Surrogate-model predictions

Compound	Theory	Remark	Work of interfacial separation [J m-2]
CoPt(001)/C-type Pr<sub>2</sub>O<sub>3</sub>(110) interface	estimated r2SCAN+rVV10	this method failed a lab check: work of separation	2.02
BaSiO<sub>3</sub>(001)/KInTe<sub>2</sub>(110) interface	estimated r2SCAN+rVV10	-	0.29